Predictions of a model fitted to DFT for real and hypothetical materials:

CuAu(101) on LiCl(110) (rock salt structure)
functional: ML-r²SCAN+rVV10 with HSE06 band edges
E$_{c}$ − E$_{F}$ at the interface: 4.21 eV

Ir (110)/1L MoSe$_{2}$ contact
functional: ML-r²SCAN+rVV10
energy per unit area to separate the interface into unrelaxed slabs: 1.62 J/m2